Rough figures, taken from calculations and perturbed at random.

We consider migration of the Mn interstitial in cubic C (Fd-3m, diamond-cubic, +1 charge state), for which the approximate HSE migration barrier (in all three dimensions) is 1.9 eV.
Density functional theory with approximate r²SCAN puts the migration barrier (within the (0 0 1) plane) for migration of the Hf interstitial in rhombohedral YOF (R-3m, rhombohedral, +4 charge state) (remark: r2SCAN's barrier changed by +0.34 eV from the smaller supercell to the larger, so it may not be converged in the cell's size; In r2SCAN the search met a form with two or more host atoms on other elements' sites, 3.1 eV under the path's top; The lowest form's or the saddle's largest moves, in the smaller cell and then in HSE06, add up to over 0.8 Å, so HSE06's value is less sure) at 3.65 eV.
Entry for V<sub>Ag</sub>-mediated Zn<sub>Ag</sub> diffusion in Ag: approximate r²SCAN migration barrier (in all three dimensions) = 0.7 eV.
Within approximate r²SCAN, the migration barrier (within the (0 0 1) plane) for migration of the Si interstitial in hexagonal BeO (P6<sub>3</sub>mc, wurtzite, +4 charge state) (remark: In r2SCAN another form that isn't compact lies up to 0.5 eV below the one that the barrier counts from) comes to 2.8 eV.
For a system consisting of vanadium migration by the interstitial mechanism in MgO (Fm-3m, rock-salt, charge +3, unpaired electrons: 2) (remark: In r2SCAN a form with the displaced host atom further from the guest, or the host further rearranged, lies up to 0.7 eV below the lowest compact form), the approximate r²SCAN migration barrier (in all three dimensions) is about 0.82 eV.
With approximate r²SCAN, the migration barrier (along [0 1 0]) for migration of the Pd interstitial in orthorhombic YF<sub>3</sub> (Pnma, orthorhombic, neutral) is 1.0 eV.
Applied to migration of the Cl interstitial in rhombohedral LaAlO<sub>3</sub> (R-3c, rhombohedral, -1 charge state) (remark: The lowest form's or the saddle's largest moves, in the smaller cell and then in HSE06, add up to over 0.8 Å, so HSE06's value is less sure), approximate r²SCAN gives the migration barrier (in all three dimensions) as 1.26 eV.
The approximate r²SCAN result for the migration barrier (in all three dimensions) of V<sub>Co</sub>-mediated Mg<sub>Co</sub> diffusion in cubic CoSi<sub>2</sub> (Fm-3m, fluorite-type) is 3.3 eV.
The approximate r²SCAN migration barrier (in all three dimensions) for migration of the Ca interstitial in ZnTe (+2 charge state) is about 1.15 eV.
When Se migration by the vacancy mechanism in Si (Fd-3m, diamond-cubic, on Si's site, paired with a vacancy of Si, charge +1, unpaired electrons: 1) (remark: The lowest form's or the saddle's largest moves, in the smaller cell and then in HSE06, add up to over 0.8 Å, so HSE06's value is less sure) is treated with approximate HSE, the migration barrier (in all three dimensions) is about 2.2 eV.
In approximate r²SCAN, the migration barrier (in all three dimensions) associated with Hf migration by the interstitial mechanism in MgO (Fm-3m, rock-salt, charge +4) (remark: 1 of the search's elastic bands or relaxations gave no result, which could hide a lower path; r2SCAN's barrier changed by +1.18 eV from the smaller supercell to the larger, so it may not be converged in the cell's size; In r2SCAN another form that isn't compact lies up to 0.4 eV below the one that the barrier counts from) is about 3.8 eV.
Approximate r²SCAN migration barrier (within the (0 0 1) plane) for O migration by the vacancy mechanism in GaN (P63mc, wurtzite, on N's site, paired with a vacancy of N, charge +2) (remark: The guest and the vacancy have formal charges of one sign, so they may repel, and be kept together only by the definition): about 3.6 eV.
For reference, the approximate r²SCAN migration barrier (along [0 0 1]) for Be migration by the interstitial mechanism in ZrO2 (P21/c, monoclinic, charge +2) is about 0.76 eV.
Going by approximate r²SCAN, the migration barrier (in all three dimensions) for S migration by the vacancy mechanism in ZrSiO4 (I41/amd, zircon-type, on O's site, paired with a vacancy of O, charge +2) should be about 2.96 eV.
